formula; method; valence band lineup (Li3Sb measured from RbF) [eV]
lithium antimonide (110) on rubidium fluoride (100), lattice match 2; ML-r2SCAN+rVV10 with HSE06 band edges; 6.04